crystal	symmetry	functional	static dielectric constant
InDy2CON	R-3m	ML-r2SCAN	36.5
NiMg5Ta2O2N6	Pm	ML-r2SCAN	37.0
TbNi(TeO4)(OH)3	Pnma	ML-r2SCAN+U and HSE06	9.3
C6H8N2O2	P21/c	ML-r2SCAN and r2SCAN+rVV10	4.15
Dy(OH)2Br	P21/m	ML-r2SCAN and r2SCAN+rVV10	9.4
Na3SF	Pnma	ML-r2SCAN	9.1
KCaF3	C222	ML-r2SCAN0	6.51
MgBeZnIn2Se6	I-4	ML-r2SCAN and r2SCAN+rVV10	9.3
Al8CrInS14	I4/mmm	ML-r2SCAN and HSE06	11.0
Tl3Ga4Sb3Pb6Se12S6	Cmm2	ML-r2SCAN	37.2
NaNiO2	C2/m	ML-r2SCAN+U and HSE06	9.0
CsP4IrF17	C2	ML-r2SCAN	4.71